ML-r²SCAN gives an orthorhombic AlH2Y2(190) slab [Cmcm] a work function Φ of 3.4 eV.
ML-r²SCAN gives an orthorhombic BSi2V4(111) slab [Pbam] a work function Φ of 4.2 eV.
ML-r²SCAN gives a hexagonal Ga3Pd2Sr(20-21) slab [P6/mmm] a work function Φ of 3.6 eV.
ML-r²SCAN+rVV10 gives an orthorhombic In5S4Sc(101) slab [Pnnm] a work function Φ of 4.2 eV.
ML-r²SCAN gives an orthorhombic CaCuGaSr(111) slab [Amm2] a work function Φ of 2.9 eV.
ML-r²SCAN predicts that a rhombohedral HO2Zr2(01-18) slab [R-3m] has a work function Φ of 2.9 eV.
ML-r²SCAN predicts that an orthorhombic Al4Co7Ga27Mg6(102) slab [Amm2] has a work function Φ of 4.2 eV.
ML-r²SCAN gives a rhombohedral KPt6Si4(11-20) slab [R-3c] a work function Φ of 3.6 eV.
ML-r²SCAN predicts that the (001) surface of SrMg6Fe2 [P4/mmm] has a work function Φ of 2.8 eV.
ML-r²SCAN+rVV10 predicts that a monoclinic Au2Bi2Ca(10-1) slab [P21/m] has a work function Φ of 4.0 eV.
ML-r²SCAN+rVV10 gives the (111) surface of K5Cd2Te5 [C2/m] a work function Φ of 3.8 eV.
ML-r²SCAN predicts that a rhombohedral CNTh2(0001) slab [R-3m] has a work function Φ of 3.7 eV.
ML-PBEsol predicts that the (301) surface of WPd3Pt4 [I4/mmm] has a work function Φ of 5.4 eV.
ML-r²SCAN gives the (010) surface of Hf7Co [C2/m] a work function Φ of 3.9 eV.
ML-r²SCAN predicts that a trigonal B5Y6(2-1-14) slab [P3112] has a work function Φ of 3.0 eV.
ML-r²SCAN predicts that the (01-11) surface of CoAl2Ag2 [P-3m1] has a work function Φ of 4.4 eV.
ML-r²SCAN predicts that a hexagonal N6W3Zr(0001) slab [P63/mcm] has a work function Φ of 4.8 eV.
ML-r²SCAN predicts that the (0001) surface of Bi4C [R-3m] has a work function Φ of 3.9 eV.
ML-r²SCAN+rVV10 predicts that the (010) surface of PtGa2 [Cmcm] has a work function Φ of 4.6 eV.
ML-r²SCAN predicts that a trigonal Ge3TaTi4(0001) slab [P-31m] has a work function Φ of 3.4 eV.
ML-RPBE gives an orthorhombic Gd2Ni2Zn(010) slab [Immm] a work function Φ of 3.4 eV.
ML-r²SCAN predicts that an orthorhombic Mg3PtZn2(100) slab [Pmc21] has a work function Φ of 3.7 eV.
ML-r²SCAN gives the (111) surface of ZrNbTe [P4/nmm] a work function Φ of 3.7 eV.
ML-r²SCAN predicts that a monoclinic BiNiRhTi(11-1) slab [C2] has a work function Φ of 4.1 eV.